Formula & Space group & Functional & Maximum effective transverse piezoelectric coefficient e$_{31}$,f [C/m2] \\
\hline
KMn(CO3)H & P-6c2 & ML-r2SCAN+U and HSE06 & 0.180 \\